Machine-learning estimates, not calculations

alpha-Al2O3 (space group R-3c), Fe on Al's site next to Ti on Al's site by estimated DFT-HSE06 -> binding energy Eb (positive means attraction) for Fe_{Al}⁻ + Ti_{Al}⁻ → (Fe_{Al}–Ti_{Al})²⁻ -0.17 eV
monoclinic ZrO2, pair made of Be in an interstitial position and Si incorporated on the Zr sublattice by ML-DFT-HSE06 (remark: shallow levels aren't counted) -> (0/−) acceptor level above the valence band 4.98 eV